Estimates, from a fitted model

Among its properties, Cl3N has an ML-estimated ionization energy of 8.18 eV.
ML-estimated fundamental band gap (Ag6SbSe5F): 1.6 electron volts
Property summary for CaZnSeS: ML-estimated band gap, 3.52 eV.
material=SrNaNdGe3O9, property=ML-estimated average volume per atom, value=14.06 Å^3
The ML-estimated thermal expansion coefficient of Ba3Tb4O9 at room temperature is 9 10⁻⁶/K.
Caption: CdSe5 unit cell. ML-estimated shear modulus: 15 GPa.
At room temperature the ML-estimated band gap of Rb3Ce0.01Y0.99P2O8 is approximately 7.79 eV.
The ML-estimated forbidden gap of Zn0.62Cd0.38O has a value of 0.9 eV.
The ML-estimated thermal conductivity k associated with Mg0.96Fe0.04SiN2Yb0.02O0.03 is 0.283 W/(cm K).
Sample: AlZnNi2. Known ML-estimated volume per atom: 12.28 Å³.
For SmAgBeAs2, the room-temperature ML-estimated band gap is 0.61 electronvolts.
Hint: SiSe2O6 has an ML-estimated nanoindentation hardness of 617 HV.
Short answer: ML-estimated total thermal conductivity of K2RuAs2 is 1.8 W/(m K).
The ML-estimated rigidity modulus of Pm-3m Al0.8Ni6.32W0.22In0.66, for what it's worth, is 85 GPa.
The reference value for the ML-estimated band-gap energy of GaErTe3 is 1.10 eV.
The tabulated ML-estimated forbidden gap of LiSb3EuS6 is 1.5 electron volts.